Surrogate-model predictions

{"formula": "4H-carborundum", "case": "V_Si–Na_i pair", "xc": "surrogate HSE06", "association energy (isolated defects minus complex) for neutral defects [eV]": 3.68}
{"formula": "beta-trisilicon tetranitride", "sg": "No. 176", "case": "Ta_Si–V_Si pair", "xc": "estimated HSE06", "remark": "shallow levels aren't counted", "(2-/3-) level relative to the valence band maximum [eV]": 2.72}
{"formula": "α-quartz silicon dioxide", "sg": "No. 154", "case": "K_Si–H_i pair", "xc": "ML-estimated HSE06", "association energy (isolated defects minus complex) for (K_Si–H_i)[1+] from K_Si[0] + H_i[1+] [eV]": 2.37}
{"formula": "monoclinic hafnium zirconate", "sg": "No. 7", "case": "K_Zr–O_Zr pair, modeled as an ordered alloy", "xc": "ML-HSE06", "remark": "shallow levels aren't counted", "(3-/4-) level relative to the valence band maximum [eV]": 3.63}